# Machine-learning estimates (not calculations)

| Compound | Space group | System | Functional | Average lattice thermal conductivity κL at room temperature without isotope scattering (Boltzmann transport equation, r2SCAN) [W m⁻¹ K⁻¹] |
|---|---|---|---|---|
| Th5Te4O6 | #12 | temperature: 300 | ML-r²SCAN | 4.3 |